Estimated by a model fitted to DFT

estimated r2SCAN+rVV10 predicts that Y2BiO2 (101) (I4/mmm) covered by Ca (110) (Fm-3m) has an interfacial work of separation of 1.86 J m-2.

estimated r2SCAN+rVV10 predicts that Au (110) (Fm-3m) covered by TiC (100) (Fm-3m) has an interfacial work of separation of 1.88 J m-2.

estimated r2SCAN+rVV10 predicts that CdZnTe2 (100) (P-4m2) [zincblende (110)] covered by CuAl (11-2) (C2/m) (remark: this method failed a lab check: work of separation) has an interfacial work of separation of 1.02 J m-2.

estimated r2SCAN+rVV10 predicts that WB2 (0001) (P63/mmc) covered by ErMg (111) (Pm-3m) has an interfacial work of separation of 4.3 J m-2.

estimated r2SCAN+rVV10 predicts that ThS2 (100) (Pnma) covered by TaN (100) (Fm-3m) (remark: this method failed a lab check: work of separation) has an interfacial work of separation of 1.37 J m-2.

estimated r2SCAN+rVV10 gives BaZnF4 (010) (Cmc21) covered by SrSnO3 (001) (Pnma) an interfacial work of separation of 1.04 J m-2.

estimated r2SCAN+rVV10 gives GaSb (110) (F-43m) covered by SrN2O6 (110) (Pa-3) an interfacial work of separation of 0.29 J m-2.

estimated r2SCAN+rVV10 gives Fm-3m ZrC(100) on P212121 BaSiO3(001) (remark: this method failed a lab check: work of separation) an interfacial work of separation of 0.7 J m-2.

estimated r2SCAN+rVV10 gives Sr2Nb2O7 (010) (Cmc21) covered by YGe (001) (Cmcm) (remark: this method failed a lab check: work of separation) an interfacial work of separation of 1.25 J m-2.

estimated r2SCAN+rVV10 predicts that HfTe5 (010) (Cmcm) covered by MnPt (110) (P4/mmm) has an interfacial work of separation of 1.11 J m-2.

estimated r2SCAN+rVV10 gives Nb (100) (Im-3m) covered by FeAl6 (001) (Cmcm) an interfacial work of separation of 4 J m-2.

estimated r2SCAN+rVV10 predicts that Nb (110)/SiO2 (111) (α-cristobalite structure) (remark: this method failed a lab check: a work of adhesion's change between two substrates) has an interfacial work of separation of 1.53 J m-2.

estimated r2SCAN+rVV10 predicts that PdGe (101) (Pnma) covered by SrMg (110) (Pm-3m) has an interfacial work of separation of 2.05 J m-2.

estimated r2SCAN+rVV10 gives ZrS2 (0001) (P-3m1) covered by BaHBr (001) (P4/nmm) an interfacial work of separation of 0.26 J m-2.

estimated r2SCAN+rVV10 gives SrP (10-10) (P-62m) covered by IrSi (010) (Pnma) (remark: this method failed a lab check: work of separation) an interfacial work of separation of 2.06 J m-2.

estimated r2SCAN+rVV10 gives Cu2ZnSnSe4 (100) (I-4) covered by SrRuO3 (010) (Pnma) (remark: this method failed a lab check: work of separation) an interfacial work of separation of 1.09 J m-2.